Estimated by a model fitted to DFT

## wurtzite beryllium oxide (P63mc, no. 186), complex of substitutional C on the O site and the vanadium interstitial
surrogate HSE06 results
binding energy (positive if they attract) (C_O(-2) + vanadium_i(+1) → C_O–vanadium_i(-1)): 3.11 eV

## zinc-blende gallium arsenide (F-43m, no. 216), complex of substitutional Cd on the Ga site and substitutional Ti on the Ga site (CdGa–TiGa)
estimated HSE06 results
binding energy (positive if they attract) (Cd_Ga(-1) + Ti_Ga(0) → Cd_Ga–Ti_Ga(-1)): 0.07 eV